Surrogate-model predictions

- zinc-blende InP (F-43m), As on In's site next to Ga on P's site: estimated HSE06 (remark: shallow levels aren't counted) (+2/+1) CTL above the VBM 0.25 eV
- rutile titanium(IV) oxide (P42/mnm), P_i diffusion, q=+3: surrogate r2SCAN migration barrier 1.41 eV
- zinc-blende boron nitride, substitutional phosphorus on the boron site adjacent to substitutional gallium on the nitrogen site: ML-HSE06 association energy (Ga_N^-2 + P_B^0 ⇌ (Ga_N–P_B)^-2, positive if bound) 2.31 eV
- 4H-SiC (P63mc), Cr on C's site next to Ge on Si's site: ML-predicted HSE06 (remark: shallow levels aren't counted) (+2/+1) CTL above the VBM 1.04 eV
- In2O3 (Ia-3), Ta migration by the interstitial mechanism, bixbyite, charge +3: ML-predicted HSE06 migration barrier 1.81 eV
- hafnium(IV) oxide (HfO2) (Pca21), substitutional tantalum on the hafnium site adjacent to substitutional silicon on the oxygen site: surrogate HSE06 (remark: shallow levels aren't counted) (-5/-7) CTL above the VBM 5.88 eV
- θ-aluminum(III) oxide (C2/m), Fe_i diffusion, q=0: ML-predicted r2SCAN migration barrier 0.15 eV
- low quartz (silicon(IV) oxide), copper in an interstitial position adjacent to substitutional lithium on the silicon site: surrogate HSE06 association energy (Li_Si^-2 + Cu_i^+1 ⇌ (Li_Si–Cu_i)^-1, positive if bound) 3.93 eV
- monoclinic zirconium(IV) oxide, vacant oxygen site adjacent to substitutional molybdenum on the zirconium site: surrogate HSE06 association energy (Mo_Zr^-1 + Va_O^-1 ⇌ (Mo_Zr–Va_O)^-2, positive if bound) 1.06 eV
- wurtzite zinc monoxide (P63mc), substitutional tin on the zinc site adjacent to substitutional molybdenum on the zinc site: surrogate HSE06 association energy (neutral defects, positive if bound) 0.23 eV
- wurtzite GaN (P63mc), Cl on N's site next to interstitial F: ML-predicted HSE06 association energy (Cl_N^+2 + F_i^-1 ⇌ (Cl_N–F_i)^+1, positive if bound) 1.39 eV
- diamond cubic elemental silicon, vanadium in an interstitial position adjacent to a substitutional aluminum impurity: ML-HSE06 (remark: shallow levels aren't counted) (+2/+1) CTL below the CBM 1.12 eV
- diamond-cubic germanium (Fd-3m), migration of the Mo_Ge–Va_Ge pair, q=0: ML-predicted HSE06 migration barrier 1.71 eV
- zinc-blende SiGe, hydrogen in an interstitial position adjacent to substitutional indium on the silicon site, alloy in an ordered configuration: ML-HSE06 association energy (Fermi level at the conduction band minimum, positive if bound) -0.27 eV
- tetragonal strontium titanium trioxide (I4/mcm), chromium in an interstitial position adjacent to substitutional tin on the titanium site: ML-estimated HSE06 association energy (Fermi level at the conduction band minimum, positive if bound) -0.04 eV
- sphalerite (zinc monosulfide), vacant zinc site adjacent to substitutional magnesium on the zinc site: ML-predicted HSE06 association energy (Mg_Zn^0 + Va_Zn^-2 ⇌ (Mg_Zn–Va_Zn)^-2, positive if bound) 0.09 eV